Machine-learning estimates, not calculations

Formula; Theory; Remark; Ideal work of separation [J/m²]
Fm-3m Au(110) on P3121 GaPO4(10-12); surrogate r2SCAN+rVV10; this method failed a lab check: work of separation; 1.04
Pm-3m KMgF₃(100)/R-3 La₄Ti₃O₁₂(0001) interface; surrogate r2SCAN+rVV10; -; 0.9
I4/mmm TaNi₂(001)/P-6m2 LiPd(0001) interface; surrogate r2SCAN+rVV10; -; 3.42
Pm-3m SrHg(110)/F-43m GaAs(110) interface; surrogate r2SCAN+rVV10; this method failed a lab check: work of separation; 1.45
R-3m B₆P(0001)/P6₃/mmc MgMoN₂(0001) interface; surrogate r2SCAN+rVV10; -; 2.1
Pm-3m YB6(110) on P63/mmc LaSeF(10-10); surrogate r2SCAN+rVV10; this method failed a lab check: work of separation; 0.74
Fm-3m KF(100)/I4/mmm Ca₄Bi₂O(001) interface; surrogate r2SCAN+rVV10; -; 0.46
Ru(0001)/YAlO₃(001); surrogate r2SCAN+rVV10; this method failed a lab check: a work of adhesion's change between two substrates; 1.78
P6₃/mmc Ti₂AlN(0001)/Fm-3m Rh(110) interface; surrogate r2SCAN+rVV10; -; 6.01
Fd-3m ZnCr₂O₄(110)/Pnma LaRhO₃(001) interface; surrogate r2SCAN+rVV10; -; 2.89
Fm-3m Rh(111) on C2/c Y2GeO5(110); surrogate r2SCAN+rVV10; this method failed a lab check: work of separation; 1.7
P6₃/mmc NiAs(10-11)/Fm-3m Cu(100) interface; surrogate r2SCAN+rVV10; -; 2.56
Fm-3m YSe(100)/I-42d ZnGeAs₂(100) interface; surrogate r2SCAN+rVV10; this method failed a lab check: work of separation; 1.3
I4/mmm Y2BiO2(001) on Pca21 PtGeSe(010); surrogate r2SCAN+rVV10; this method failed a lab check: work of separation; 2.56
I41md NbAs(101) on Cmcm CaPtO3(001); surrogate r2SCAN+rVV10; this method failed a lab check: work of separation; 2.07
I4/mmm MoSi₂(110)/P4₂/mnm RuO₂(101) interface; surrogate r2SCAN+rVV10; -; 2.88
P6₃/mmc Ti(0001)/I-42d SiO₂(101) interface; surrogate r2SCAN+rVV10; this method failed a lab check: work of separation; 3.22
Im-3m Na(111)/Im-3m Ta(111) interface; surrogate r2SCAN+rVV10; -; 1.37
I4/mcm Co₂B(110)/P4/nmm PrOI(001) interface; surrogate r2SCAN+rVV10; this method failed a lab check: work of separation; 0.63
Fm-3m LaMg₃(100)/P2₁2₁2 Pd₇Se₄(010) interface; surrogate r2SCAN+rVV10; -; 3.25
Pmc2₁ ScAlN₂(100) [wurtzite (11-20)]/Fm-3m Ba₂MgWO₆(111) interface; surrogate r2SCAN+rVV10; -; 1.71
Pnnm RuP₂(010)/P4/nmm Ba₂OTe(001) interface; surrogate r2SCAN+rVV10; -; 0.52
P6₃/mmc Cd(10-10)/P6/mmm FeSn(10-10) interface; surrogate r2SCAN+rVV10; -; 1.5
P-31c Ti₆O(0001)/F-43m GaP(111)A interface; surrogate r2SCAN+rVV10; this method failed a lab check: work of separation; 3.01
Cmce Ga(100)/Fdd2 Sr₃As₄(010) interface; surrogate r2SCAN+rVV10; this method failed a lab check: work of separation; 0.94
P6₃/mmc PtSb(10-11)/P2₁/m MoTe₂(001) interface; surrogate r2SCAN+rVV10; -; 1.02
Fm-3m Ar(100)/R-3m CaCN₂(11-20) interface; surrogate r2SCAN+rVV10; -; 0.14
Fm-3m Au(100)/Immm CsS(011) interface; surrogate r2SCAN+rVV10; this method failed a lab check: work of separation; 0.46
P-6m2 LiPd(0001)/Fm-3m GdSb(100) interface; surrogate r2SCAN+rVV10; -; 2.35
P4/nmm SrTiN₂(001)/Pnma NaMgF₃(001) interface; surrogate r2SCAN+rVV10; -; 0.57
I4₁/a SrAu₂O₄(110)/Fm-3m PbSe(111) interface; surrogate r2SCAN+rVV10; -; 1.39
I4₁md TaP(103)/P2₁/m PbTi₃O₇(001) interface; surrogate r2SCAN+rVV10; this method failed a lab check: work of separation; 1.06